Output of a DFT surrogate for real and hypothetical materials (not simulated directly):

ML-DFT (LDA) gives the (010) surface plane of ScGa2N3 (Cmc21) an E_vac − E_VBM of 5.1 eV.
ML-r²SCAN+rVV10 with HSE06 band edges predicts that thorium monophosphide (100)/bismuth sulfobromide (001) (P4/nmm) (remark: this method failed a lab check) has an n-type Schottky barrier height of -0.6 eV.
ML-r²SCAN+U predicts that the neutral molybdenum vacancy (V_Mo) in Sr6Mg6Ni13Mo3O34 (Fm-3m) (Mo-rich) has a ΔEf of 12.1 eV.
ML-DFT-r2SCAN predicts that Sr3Si2 (P43212) has an incompressibility of 36 GPa.
an ML model of the study of adsorption in HSE06 (starting from r²SCAN's structures) gives the (001) surface plane of Sr2GaSi (Amm2) a HSE06 adsorption energy of H2O of -0.7 eV.
ML-DFT-r2SCAN gives W3Re on amorphous HfO2 (remark: a learned potential made the glass) a rigid work of separation of 3.0 J/m2.
ML-DFT-r2SCAN gives the (021) surface plane of AgBePO4 (P21/c) (from the bulk band edges) an E_vac − E_VBM of 6.7 eV.
ML-r²SCAN+rVV10 predicts that amorphous Zn52Ge27In15Sn6 oxide (remark: a learned potential made the glass) has an elastic modulus of 91 GPa.
ML-r²SCAN with HSE06 band edges predicts that carbon replacing nitrogen (C_N) in ZnAl2GeN4 (I-42m) (remark: further charges may be stable) has a (+/0) CTL above the VBM of 0.5 eV.
ML-DFT-r2SCAN predicts that the (013) surface plane of Hf5NbC6 (Amm2) has a r²SCAN adsorption energy of OOH of 2.8 eV.
ML-r²SCAN+rVV10 gives C4H5DyN2O7S (P21/c) a modulus of rigidity of 20 GPa.
ML-r²SCAN on a learned potential's paths predicts that palladium vacancy (V_Pd) diffusion in HfTiPd2In (Amm2) (path: the easiest) has a migration barrier of 1.1 eV.
ML-HSE06+D3 gives Ag2PtSiSe5 (P21/m) an estimated energy gap of 0.5 eV.
ML-DFT-r2SCAN gives Sr5CoRh2 (P63/mmc) an estimated energy gap of 0.0 eV.
ML-r²SCAN+rVV10 predicts that a-(Al2O3)0.258(SiO2)0.491(HfO2)0.252 (remark: a learned potential made the glass) has an E_form of -3.2 eV/atom.
ML-HSE06 + SOC gives the Ga0.6875Al0.3125As/Ga0.5In0.5P heterojunction grown on GaAs(001) (remark: this method failed a lab check) a ΔEv (first layer relative to the second layer) of 0.3 eV.
ML-r²SCAN+rVV10 with HSE06 band edges gives P on S's site in Bi2TeS2 (R3m) (in the growth that favours it most) (remark: further charges may be stable) an energy of defect formation with the Fermi level at the gap centre of 0.9 eV.
ML-DFT-HSE06 predicts that the (10-10) surface plane of KYMo2O8 (P-3m1) (from the bulk band edges) has an E_vac − E_VBM of 10.1 eV.
ML-PBEsol + SOC gives Y3Pt2Zn3 (P-62m) an intrinsic resistivity at 300 K of 47 μΩ cm.
ML-DFT-r2SCAN predicts that the (210) surface plane of ScCu6Al (Pm-3) has a specific surface energy of 1.7 J/m2.
ML-DFT-r2SCAN gives the (211) surface plane of Y8Ga12BiPdAu2 (I4/mcm) a work function Φ of 3.7 eV.
ML-r²SCAN+rVV10 predicts that TiRu (100) deposited on lanthanum vanadate (010) (remark: this method failed a lab check) has a work of separation of 2.0 J/m2.
ML-DFT-r2SCAN gives the (100) surface plane of TePtIn (Pnma) a work function Φ of 4.7 eV.
ML-DFT-r2SCAN predicts that the (10-12) surface of Ir3In2Ge (P-62m) has a specific surface energy of 1.5 J/m2.
ML-DFT-HSE06 predicts that magnesium replacing lanthanum (Mg_La) in La6MoO12 (R-3) (remark: further charges may be stable) has a (+/0) CTL above the VBM of 1.2 eV.
ML-r²SCAN with hybrid band edges predicts that the interface between a-Al0.8P0.2O1.7 and indium phosphide (remark: a learned potential made the glass; this method failed a lab check) has a ΔEc (insulator relative to the semiconductor) of 3.6 eV.
ML-DFT-r2SCAN gives lanthanum fluoride (C2/m) a mh of 4 m_0.
ML-DFT-r2SCAN gives Y2CuGa3Sn4 (P-4m2) a formation enthalpy of -0.3 eV/atom.
ML-DFT-HSE06 predicts that Ca4Zn2Br3F9 (P21/c) has an optical permittivity ε_opt of 2.6.
ML-DFT-r2SCAN predicts that RhZr deposited on a-HfSiO4, with 4.5 O/nm² at the interface (remark: a learned potential made the glass) has a rigid work of separation of 2.4 J/m2.
ML-DFT-r2SCAN predicts that Zn in an hcp Co matrix (T = 550 K) has a ΔG_seg at grain boundaries of -0.1 eV.
ML-DFT-r2SCAN gives Sc8CoAl3 (Amm2) an incompressibility of 72 GPa.